Output of a DFT surrogate for real and hypothetical materials (not first-principles results)

ML-HSE06 with spin–orbit coupling predicts that the interface of Si₀.₅Ge₀.₅ with Cd₀.₆₈₇₅Mg₀.₃₁₂₅Se grown on Ge(001) (remark: this method failed a lab check) has a band offset VBM(first layer) − VBM(second layer) of 1.18 eV.